Estimates for ideal, clean interfaces

We ran estimated r²SCAN+rVV10 on tetragonal MgH2(100) with an orthorhombic TlF3(010) overlayer and found that its work of separation is 2.3 J/m².
We ran estimated r²SCAN+rVV10 on P6/mmm LaCu2(0001) on P42/nmc HfO2(101) (remark: this method failed a lab check: work of separation) and found that its work of separation is 1.4 J/m².
When trigonal CaCd2Sb2(10-11) with an orthorhombic PtSi(101) overlayer is calculated with estimated r²SCAN+rVV10 (remark: this method failed a lab check: work of separation), the work of separation is 1.3 J/m².
When Ir(001) on Ta-ended Ta2AlC(0001) (211 MAX structure) is calculated with estimated r²SCAN+rVV10 (remark: this method has passed no lab check, and failed one on pairs that react), the work of separation is 7.1 J/m².